{"compound": "NbSn9Te4Se26", "space_group": "C2/m, #12", "method": "ML-HSE06", "predicted band-gap energy [eV]": 0.07}